Neural-network predictions for materials that may not exist (not simulated directly)

When Cu2MgSO4 [P2/c] is calculated with ML-HSE06 with spin-orbit coupling, the estimated bandgap energy is 3.0 eV.
We ran ML-DD-RSH-CAM with spin-orbit coupling on Ba4CsP3H3 [P1] and found that its estimated bandgap energy is 1.9 eV.
We ran ML-DFT-HSE06 on YNbP2O12Se [Cc] and found that its estimated bandgap energy is 4.2 eV.
We ran ML-DFT-HSE06 on Fe2P3Rh2NO16 [P2] and found that its estimated bandgap energy is 2.1 eV.
We ran ML-DFT-HSE06 on HgLa2SbS5 [Ima2] and found that its estimated bandgap energy is 0.5 eV.
We ran ML-PBE0 on TlEr2W2O12As [C2/c] (remark: 4f levels left out) and found that its estimated bandgap energy is 5.7 eV.
When CdKSbBr6 [P312] is calculated with ML-evGW0, the estimated bandgap energy is 4.7 eV.
When CuHo2KO4 [P-3m1] is calculated with ML-GW (G0W0 from r2SCAN) (remark: 4f levels left out), the estimated bandgap energy is 4.4 eV.
When Os3Ti2Si [I-43m] is calculated with ML-DFT-HSE06, the estimated bandgap energy is 0.4 eV.
We ran ML-DFT-HSE06 on TiRbCsO2Se [C2/m] and found that its estimated bandgap energy is 3.7 eV.
We ran ML-DFT-HSE06 on ordered Cs0.5Rb0.5SiTe2 [Fmm2] and found that its estimated bandgap energy is 2.4 eV.
We ran ML-DFT-HSE06 on ZrClBr2 [Ama2] and found that its estimated bandgap energy is 0.7 eV.
We ran ML-DFT-HSE06 on ordered CaCd0.5Hg0.5Cl4 [P2/m] and found that its estimated bandgap energy is 4.1 eV.
We ran ML-DFT-HSE06 on C26H37ClO6SSi [P1] and found that its estimated bandgap energy is 4.7 eV.
When LuSrLiTe3 [C2/m] is calculated with ML-DFT-HSE06, the estimated bandgap energy is 1.6 eV.
When Ti4Sb2O11 [C2/c] is calculated with ML-DFT-HSE06, the estimated bandgap energy is 3.3 eV.
We ran ML-DFT-HSE06 on VSb4O12 [P1] and found that its estimated bandgap energy is 2.8 eV.
When Na8Ca3Pa2S12 [P212121] is calculated with ML-HSE06 with spin-orbit coupling, the estimated bandgap energy is 3.1 eV.
We ran ML-GW (G0W0 from r2SCAN) on Cu2GeO3 [Cc] and found that its estimated bandgap energy is 0.9 eV.
When BeNa2H4 [Pbam] is calculated with ML-GW (G0W0 from r2SCAN), the estimated bandgap energy is 7.2 eV.
We ran ML-DFT-HSE06 on Cs8Ti2Nb2Pt2O17 [P21/c] and found that its estimated bandgap energy is 3.2 eV.
When Au2Sn2SbSi [P-6m2] is calculated with ML-DFT-HSE06, the estimated bandgap energy is 0.0 eV.
We ran ML-DFT-HSE06 on Al3ZnBa4 [R3] and found that its estimated bandgap energy is 0.0 eV.
When MgP [Pbca] is calculated with ML-DFT-HSE06, the estimated bandgap energy is 1.7 eV.